A fitted model's guesses for real and hypothetical materials (not calculations)

When Li8H4Se3SI4 (space group P3m1) is calculated with ML-DFT (r2SCAN), the predicted band gap Eg is 3.62 eV. We ran ML-DFT (r2SCAN) on a neutral Te vacancy in Zn2SrBaO2Te2 (space group P3m1) (Te-rich conditions) and found that its E_form is 3.74 eV. We ran ML-DFT (r2SCAN) on IrBi3TlYO12 (space group P-3) (remark: without LO-TO splitting) and found that its highest-frequency Γ mode without LO–TO splitting is 655 cm^-1. We ran ML-r²SCAN+rVV10 on the Al_Ga + Ga_Al antisite pair in AlGaCdS4 (space group I-4) (charge: 0) and found that its formation energy of a close antisite pair is 0.06 eV. We ran ML-HSE06 + spin-orbit coupling on the Ga0.0625In0.9375As/In0.25Al0.625Ga0.125Sb interface, pseudomorphic on GaSb(001) (remark: this method failed a lab check) and found that its valence-band offset (In0.9375Ga0.0625As minus In0.25Al0.625Ga0.125Sb) is -0.42 eV. When Ta3Pb on amorphous HfO2 is calculated with ML-DFT (r2SCAN) (remark: a learned potential made the glass), the work of separation with slabs frozen at the interface geometry is 0.95 J/m². When the WIr3/Ge(111) contact is calculated with ML-r²SCAN with HSE06 band edges (remark: this method failed a lab check), the electron Schottky barrier is 0.64 eV. When Pd on H-terminated diamond(111) is calculated with ML-DFT (r2SCAN), the interfacial energy γ is 0.48 J/m².